ML estimates for real and hypothetical materials (not simulated directly):

Within ML-HSE06, LiB6C [Cmce] is found to have a predicted bandgap energy of 3.00 eV.
Within ML-r2SCAN+rVV10, the Zr<sub>3</sub>AlN(010) [Cmcm]/NbRu(101) [P4/mmm] interface (remark: this method failed a lab check) is found to have a work of separation W<sub>sep</sub> of 4.19 J m⁻².
Within ML-r2SCAN with HSE06 band edges, a Ti<sub>5</sub>Sn<sub>3</sub> contact on β-Ga<sub>2</sub>O<sub>3</sub>(100) (remark: this method failed a lab check) is found to have a Schottky barrier Φ<sub>n</sub> of 0.13 eV.
amorphous Zn60Ga25Si15 oxide was studied in ML-r2SCAN+rVV10 (remark: a learned potential made the glass), where its Young's modulus of elasticity equals 89 GPa.